| crystal | space group | case | functional | result |
|---|---|---|---|---|
| Zn4OS3 | P-43m | V(O) (q = 0), in the oxygen-rich limit | ML-DFT-r2SCAN | Δμ_tot 0.00 μB |
| Sn3GeF16 | P3m1 | - | ML-r2SCAN+rVV10 shifted to the HSE06 gap | estimated onset–gap separation (E_onset − E_gap) 0.306 eV |
| Fr6YNp3AlB2O15 | P-1 | - | ML-r2SCAN+U | energy width of the spin-wave spectrum 6.0 meV |
| KTaF6 | R-3 | - | ML-DD-r2SCANH with spin-orbit coupling | excess of the smallest direct bandgap over the fundamental bandgap at the DD-r2SCANH level 0.011 eV |
| CsMgInCl6 | P-31c | - | ML-r2SCAN+rVV10 shifted to the HSE06 gap | double refraction for 589 nm light 0.0080 |
| cristobalite-type PON | I2_12_12_1 | Zn(P) | ML-r2SCAN, against HSE06's band edges | depth of the deepest CTL from the closest band edge 2.25 eV |
| CdNiCr4O8 | Cm | - | ML-r2SCAN+U shifted to the HSE06 gap | direct absorption onset at α = 1 μm⁻¹ 3.70 eV |
| Rb2KInF6 | Fm-3m | - | ML-r2SCAN shifted to the HSE06 gap + SOC | zero-frequency electronic refractive index 1.422 |
| Fr2HfTe3O12 | R-3m | - | ML-r2SCAN shifted to the HSE06 gap | Abbe's number 32.8 |
| Sr2Mg(BSe3)2 | C2/m | - | ML-DFT-r2SCAN | elastic tensor component C12 31 GPa |
| Lu2MnCo5B2 | C2/m | - | ML-DFT-r2SCAN | spin polarization at the Fermi level -6 % |
| K3POSe3 | Cmc2_1 | - | ML-DFT-r2SCAN | Debye sound velocity vD 1.93 km s⁻¹ |
| HgCdTe2 | P42/m | - | ML-r2SCAN+rVV10 | conduction-band density-of-states effective mass 0.242 m_0 |
| Rb4MnTc3O16 | P2_12_12 | - | ML-r2SCAN shifted to the HSE06 gap | double refraction for 589 nm light 0.0251 |
| CoNiPtSe3S | P-6c2 | - | ML-DFT-r2SCAN | elastic tensor component C11 139 GPa |
| TaCo2S | P4/mmm | - | ML-DFT-r2SCAN | electronic DOS g(EF) 0.495 per eV per atom |